F-43m AlSb(110) on Pnma ThS2(100)
functional: ML-r2SCAN+rVV10 with HSE06 band edges
valence band step from ThS2 to AlSb: 1.2 eV

P4/nmm ThOS(001) on P41212 SiO2(001), fit 2
functional: ML-r2SCAN+rVV10 with HSE06 band edges
valence band step from SiO2 to ThOS: 2.4 eV

rhombohedral KHoS2(10-14) on a trigonal ZrSe2(0001) substrate
functional: ML-r2SCAN+rVV10 with HSE06 band edges
remark: 4f levels left out
valence band step from ZrSe2 to KHoS2: 0.1 eV

P-3m1 La2O3(01-11) on P42/mnm SnO2(101)
functional: ML-r2SCAN+rVV10 with HSE06 band edges
valence band step from SnO2 to La2O3: 0.7 eV

cubic ZnSe2(100) on a monoclinic Ga2Se3(010) substrate
functional: ML-r2SCAN+rVV10 with HSE06 band edges
valence band step from Ga2Se3 to ZnSe2: 0.4 eV

cubic HfPdSn(110) on a monoclinic In2Ge2O7(111) substrate
functional: ML-r2SCAN+rVV10 with HSE06 band edges
valence band step from In2Ge2O7 to HfPdSn: 3.5 eV

tetragonal GeO2(101) on a tetragonal CdSiAs2(101) substrate
functional: ML-r2SCAN+rVV10 with HSE06 band edges
valence band step from CdSiAs2 to GeO2: -3.0 eV

cubic AlP(111)A on a trigonal MgBr2(0001) substrate
functional: ML-r2SCAN+rVV10 with HSE06 band edges
valence band step from MgBr2 to AlP: 3.2 eV

cubic AgBr(110) on an anosovite-type Ta3N5(001) substrate
functional: ML-r2SCAN+rVV10 with HSE06 band edges
valence band step from Ta3N5 to AgBr: 0.1 eV

P63mc PbI2(0001) [4H polytype] on P21 Te2O5(100), fit 2
functional: ML-r2SCAN+rVV10 with HSE06 band edges
valence band step from Te2O5 to PbI2: 2.4 eV

P63/mmc BN(0001) on P42/mnm PbO2(100)
functional: ML-r2SCAN+rVV10 with HSE06 band edges
valence band step from PbO2 to BN: 1.0 eV

tetragonal AlGaAs2(100) [zincblende (110)] on a tetragonal ZnGeAs2(101) substrate
functional: ML-r2SCAN+rVV10 with HSE06 band edges
valence band step from ZnGeAs2 to AlGaAs2: -0.5 eV